KErTe2(10-11)/Sr(0001) by ML-r2SCAN+rVV10 (remark: this method failed a lab check) → interfacial work of separation 0.80 J m-2